Machine-learning estimates, not calculations

According to ML-predicted r2SCAN+rVV10, MgCu2-type ZrW2 (110) on top of cubic Ba3SnO (100) has a work of separation of 2.2 J/m².
At the ML-predicted r2SCAN+rVV10 level, hexagonal magnesium diboride (10-11) on top of zinc-blende boron nitride (111)B (remark: this method failed a lab check: work of separation) shows a work of separation of 2.5 J/m².
At the ML-predicted r2SCAN+rVV10 level, orthorhombic hafnium pentatelluride (021) on top of hexagonal rhenium (10-11) shows a work of separation of 2.6 J/m².
According to ML-predicted r2SCAN+rVV10, Pnma Ca3SiO(100) on Cmce P(010) has a work of separation of 1.2 J/m².
At the ML-predicted r2SCAN+rVV10 level, triclinic HZO (101) [baddeleyite (-101)] on top of cubic strontium fluoride (110) shows a work of separation of 1.4 J/m².
According to ML-predicted r2SCAN+rVV10, silver (001) on top of ditungsten boride (101) (remark: this method has passed no lab check, and failed one on pairs that react) has a work of separation of 3 J/m².
At the ML-predicted r2SCAN+rVV10 level, cubic MgAu (110) on top of face-centered cubic rhodium (110) shows a work of separation of 3.4 J/m².
According to ML-predicted r2SCAN+rVV10, rhombohedral neodymium aluminate (10-14) on top of cubic SiGe (110) has a work of separation of 1.6 J/m².
According to ML-predicted r2SCAN+rVV10, orthorhombic ruthenium diboride (110) on top of tetragonal barium tungstate (001) (remark: this method failed a lab check: work of separation) has a work of separation of 0.8 J/m².
According to ML-predicted r2SCAN+rVV10, cubic SrPd2 (111) on top of trigonal SrZn2P2 (0001) (remark: this method failed a lab check: work of separation) has a work of separation of 1.6 J/m².
According to ML-predicted r2SCAN+rVV10, P-3m1 HfS2(0001) on Fm-3m CdF2(111) has a work of separation of 0.4 J/m².
At the ML-predicted r2SCAN+rVV10 level, ε-Ni3N (11-21) on top of orthorhombic Li2PdO2 (001) (remark: this method failed a lab check: work of separation) shows a work of separation of 1 J/m².